Estimates for ideal, clean interfaces

Fm-3m Pt(111) on Pm-3m Ti3AlN(100) | ML-predicted r2SCAN+rVV10 | work of separation 5.08 J/m²
La2O2Se(01-11) with a SrHCl(001) overlayer | ML-predicted r2SCAN+rVV10 | work of separation 0.48 J/m²
Co2FeAl(110) with an IrO2(100) overlayer | ML-predicted r2SCAN+rVV10 | work of separation 3.42 J/m²
Pm-3m LuPd(111) on Pm-3m ScPt3(100) | ML-predicted r2SCAN+rVV10 | work of separation 4.22 J/m²
Sm2O2S(0001) with a ZrTe5(010) overlayer | ML-predicted r2SCAN+rVV10 (remark: this method failed a lab check: work of separation) | work of separation 0.29 J/m²
Cu(111) with a Cr3Si(110) overlayer | ML-predicted r2SCAN+rVV10 | work of separation 3.86 J/m²
P63/mmc Lu(0001) on Imm2 Cu2SnTe3(010) | ML-predicted r2SCAN+rVV10 | work of separation 2.22 J/m²
LaMg3(100) with a Ga(001) overlayer | ML-predicted r2SCAN+rVV10 | work of separation 2.14 J/m²
SrPd2(100) with a LiTl(100) overlayer | ML-predicted r2SCAN+rVV10 | work of separation 1.81 J/m²
InNbO4(010) with a 4H SiC(11-20) overlayer | ML-predicted r2SCAN+rVV10 | work of separation 3.25 J/m²
BeF2(10-10) with a ScPt(110) overlayer | ML-predicted r2SCAN+rVV10 (remark: this method failed a lab check: work of separation) | work of separation 1.31 J/m²
ZrB2(0001) with a Pd7Se4(110) overlayer | ML-predicted r2SCAN+rVV10 | work of separation 4.32 J/m²
BiOCl(001) with a BaWO4(112) overlayer | ML-predicted r2SCAN+rVV10 | work of separation 0.44 J/m²
ferroelectric orthorhombic ZrO2(210) with a K2Te(111) overlayer | ML-predicted r2SCAN+rVV10 | work of separation 0.83 J/m²
YbHg(110) with a TaP(101) overlayer | ML-predicted r2SCAN+rVV10 | work of separation 2.39 J/m²
TiGe2(001) with a Li(111) overlayer | ML-predicted r2SCAN+rVV10 | work of separation 1.86 J/m²
Ge(111) with an Ag2BaGeS4(100) overlayer | ML-predicted r2SCAN+rVV10 | work of separation 1.17 J/m²
AlAs(100) with a CrB4(101) overlayer | ML-predicted r2SCAN+rVV10 (remark: this method failed a lab check: work of separation) | work of separation 1.85 J/m²
BaSnO3(100) with an As2Se3(010) overlayer | ML-predicted r2SCAN+rVV10 | work of separation 0.41 J/m²
CuMnAs(001) with a NiSi(001) overlayer | ML-predicted r2SCAN+rVV10 | work of separation 3.14 J/m²
P6322 Ni3N(10-11) on Ibam SiSe2(110) | ML-predicted r2SCAN+rVV10 (remark: this method failed a lab check: work of separation) | work of separation 1.31 J/m²
ZnO(0001)B with a TmIn3(111) overlayer | ML-predicted r2SCAN+rVV10 (remark: this method failed a lab check: work of separation) | work of separation 2.52 J/m²
K2SO4(100) with an Ag(111) overlayer | ML-predicted r2SCAN+rVV10 (remark: this method failed a lab check: work of separation) | work of separation 0.25 J/m²
Pd(111) on Nb-ended NbB2(0001) (aluminium diboride structure) | ML-predicted r2SCAN+rVV10 (remark: this method has passed no lab check, and failed one on pairs that react) | work of separation 5.56 J/m²